Within ML-DFT-HSE06, the (01-11) surface of Zr2N2Se (P-3m1) (from the bulk band edges) is found to have an ionisation energy of 5.28 eV.
Within ML-r²SCAN+U+rVV10, the (001) surface of TiSeO4·5H2O (P-1) (from the bulk band edges) is found to have an ionisation energy of 7.15 eV.